| Crystal | Symmetry | Case | Theory | Remark | Result |
|---|---|---|---|---|---|
| Ge2As2Se5 | P-3m1 | interstitial P | an ML model of the study of a defect (r²SCAN+rVV10, against HSE06's band edges) | further charges may be stable | defect's formation energy in mid-gap, under the growth that favours it 0.96 eV |
| triclinic InAg₃GeO₅ | P1̄ | native Ag interstitial | ML-r²SCAN with HSE06 band edges | further charges may be stable | transition level above valence band (0/-1) 1.60 eV |
| Fm3̄m Al(100)/P6₃/mmc Nb₂AlC(101̄0) stack | - | - | ML-r²SCAN+rVV10 | this method failed a lab check | work of separation 2.16 J/m² |
| monoclinic Co₃CrP₄O₁₆ | Pm | - | ML-hybrid DFT (HSE06) | - | electronic permittivity 3.87 |